{"formula": "sodium europium double molybdate", "sg": "No. 82", "xc": "ML-r2SCAN+rVV10, quasi-harmonic to first order", "mean linear thermal expansion at 300 K by r2SCAN [10⁻⁶/K]": 12.1}
{"formula": "YZnCu4", "sg": "No. 71", "xc": "ML-DFT-r2SCAN", "bulk modulus [GPa]": 112}
{"formula": "Rb9Pu3Zr2Tl6O20", "sg": "No. 13", "case": "neutral vacant oxygen site (Va_O), O-rich", "xc": "ML-DFT-r2SCAN", "formation energy [eV]": 2.98}
{"formula": "(100) Th2Ti surface", "sg": "No. 140", "xc": "ML-DFT-r2SCAN", "work function [eV]": 3.15}
{"formula": "4H-SiC/a-P0.7Si0.3O2.35 interface", "xc": "ML-r2SCAN with hybrid band edges", "remark": "a learned potential made the glass; this method failed a lab check", "electron barrier [eV]": 4.49}
{"formula": "K3OBr", "sg": "P63/mmc", "xc": "ML-DFT-HSE06", "predicted band gap [eV]": 2.48}
{"formula": "(001) Li2PuTl2NiSbS7 surface", "sg": "No. 4", "xc": "ML-DFT-r2SCAN", "surface energy [J/m2]": 0.23}
{"formula": "Ag2HgSiS4", "sg": "No. 31", "case": "Va_Ag migration, ion charge: 1, path: the easiest", "xc": "ML-HSE06 on a learned potential's paths", "migration barrier [eV]": 0.43}
{"formula": "carrollite (copper cobalt sulfide)", "case": "(111) slab", "xc": "ML-DFT-r2SCAN", "work function [eV]": 4.99}
{"formula": "Ba2MgGe2O7", "sg": "P-421m", "case": "F on O's site, in the growth that favours it most", "xc": "ML-r2SCAN with HSE06 band edges", "remark": "further charges may be stable", "formation energy with Fermi level in mid gap [eV]": 0.59}
{"formula": "GaAs(111)A with a ScPt(111) overlayer, fit 3", "xc": "ML-r2SCAN+rVV10", "remark": "this method failed a lab check", "work of separation [J/m²]": 2.14}
{"formula": "CuAuIn2S4", "sg": "No. 42", "xc": "ML-DFT-r2SCAN", "remark": "without LO-TO splitting", "highest zone-center phonon [cm-1]": 351}
{"formula": "Ta2S3 (2L)", "xc": "ML-r2SCAN+rVV10", "remark": "this method failed a lab check", "work of separation [J/m²]": 0.368}
{"formula": "HfGe3O8", "sg": "No. 2", "xc": "ML-r2SCAN+rVV10", "predicted band gap [eV]": 3.38}
{"formula": "Nb3Al2C(100) deposited on AlSb(110)", "xc": "ML-r2SCAN+rVV10 with HSE06 band edges", "remark": "this method failed a lab check", "electron barrier [eV]": 0.99}
{"formula": "amorphous Si66Al18La16 oxynitride with 42% N", "xc": "ML-r2SCAN with HSE06's shift", "remark": "a learned potential made the glass; this method failed a lab check", "predicted Tauc gap [eV]": 4.93}
{"formula": "amorphous Ge31As20Se49", "xc": "an ML model of a learned potential", "density [g/cm³]": 4.40}
{"formula": "calcium digermanide", "sg": "No. 141", "xc": "ML-DFT-r2SCAN", "resistivity at 300 K [μΩ cm]": 61}
{"formula": "La6InGa", "sg": "P4/mmm", "xc": "ML-DFT-r2SCAN", "formation energy [eV/atom]": -0.34}
{"formula": "Os(0001)/LaOCl(001) interface", "xc": "ML-r2SCAN+rVV10 with HSE06 band edges", "electron barrier [eV]": 2.03}
{"formula": "Tl2MoO6", "sg": "No. 88", "case": "substitutional bromine impurity at the oxygen site (Br_O)", "xc": "ML-r2SCAN with HSE06 band edges", "remark": "further charges may be stable", "transition level above valence band (+1/0) [eV]": 2.09}
{"formula": "Hf6CuPb6WO24", "sg": "P1", "case": "(100) surface", "xc": "an ML model of the study of adsorption in HSE06 (starting from r2SCAN's structures)", "adsorption energy of H by HSE06 [eV]": -1.77}
{"formula": "Ca8In3", "sg": "P-1", "case": "neutral Ca vacancy, Ca-rich", "xc": "ML-DFT-r2SCAN", "formation energy [eV]": 0.96}
{"formula": "ZrNi3 deposited on GaN(10-10)", "xc": "ML-r2SCAN with HSE06 band edges", "remark": "this method failed a lab check", "electron barrier [eV]": 1.02}